ML-r2SCAN+rVV10 predicts that K4Sr2TiP4 (space group P-1) has an estimated band-gap energy of 1.5 eV.
ML-r2SCAN gives amorphous Fe54B34Nb12 (remark: a learned potential made the glass) a density (d) of 7.3 g/cc.
ML-r2SCAN predicts that a dilute Pt solute in Al (space group Fm-3m) has an E_sol relative to the pure solute element of -2.1 eV.
an ML model of a dielectric-dependent hybrid with spin–orbit coupling predicts that the β-(AlxGa1−x)2O3 (x = 0.625)/β-(AlxGa1−x)2O3 (x = 0.25) heterojunction (substrate: β-Ga2O3(−201)) (remark: this method failed a lab check) has a conduction-band offset (β-Al0.5Ga1.5O3 minus β-Al1.25Ga0.75O3) of -0.7 eV.
ML-HSE06 predicts that C13H11NPb2 (space group P-1) has an estimated band-gap energy of 3.4 eV.
ML-r2SCAN+rVV10 gives AlTaO4 (space group Cmmm) an electron effective mass of 0.7 m₀.
ML-r2SCAN gives the RaSr7Ge7Pb7O29 (010) surface (space group P-1) a valence band maximum below the vacuum level of 5.4 eV.
ML-r2SCAN+rVV10 predicts that Hg2CdBe2Te5 (space group I-4m2) has an electron effective mass of 0.12 m₀.
ML-r2SCAN predicts that Na2ZrMoSe2S2 (space group Pm) has a r2SCAN high-frequency relative permittivity of 10.
ML-r2SCAN+rVV10 gives Ti21In2Sb31 (space group Pm-3m) (remark: without LO-TO splitting) a maximum zone-center phonon frequency (no LO-TO splitting) of 263 1/cm.
ML-r2SCAN gives Y11Ni4Pd6 (space group C2/m) a formation energy of -0.6 eV atom⁻¹.
ML-r2SCAN gives Sc2Nb4Sn3C3 (space group C2/c) an unscreened plasma frequency of 3.6 eV.